Estimates, from a fitted model

For each compound: ML-estimated volume per atom [Å³/atom]; ML-estimated θ_D [K]; ML-estimated melting point [K]
BaSnSe4Hg = 31.1 160 1106
TiPd4 [I4/m] = 14.64 310 1640
Ca2CuTeO6 = 11.79 460 1726
Er2P2H2Se4O17 = 12.88 340 991
Cr2Sr3As4O16 = 13.70 380 1571
CaCr2P2BrO9 = 12.78 500 1552
Ba2MnTa2HS9 = 22.5 220 1263
Fe3Te2Ca9O9 = 16.75 370 1866
Nb(NH3)3F5 = 8.86 340 422
CrFeH6Ag4N2F5 = 11.42 250 700
BaLi(BO2)3 = 11.33 380 1230
NiGa2Ru = 12.84 390 1490
B12H8Cl2MnO4Se2 = 12.87 300 741
BRu0.6Rh0.4Pd = 11.51 340 1486
SrZn3Pt4O12 = 11.02 380 1502
Sr2Sn2S2OF2 = 20.8 250 1214
CuLiH6C5N3O = 10.46 320 534
MnZnSe1.2S0.8O6 [Pnma] = 13.34 340 1018
Gd2Cd = 28.8 180 1256
K2AlZnF7 = 13.39 410 1123
Cu2AgAsS4 = 19.60 280 930
Cs2LiPS4 = 29.4 170 974
Rb3In2As3O12 = 15.64 340 1452
Rb3Dy5Cu2S10 = 24.0 260 1543
orthorhombic TiGeTe4 [Cmc21] = 27.7 190 1059
La2Cd3Cu9As7 = 17.76 250 1253
MnFeH4S2F5 = 12.52 310 651
Sr6Mg11F34 = 13.15 450 1380
Al0.06CsF4H4Mn0.94O2 = 12.82 240 595
NdFe5Ge3O15 = 11.49 520 1517
Na2In2P3 = 23.7 270 1066
orthorhombic ZrTbGe [Pnma] = 22.9 290 2171